According to ML-r2SCAN meta-GGA, SrLa2Mg9 (R-3m) has a spectral reflectance R(λ) at 550 nm of 66.5 %.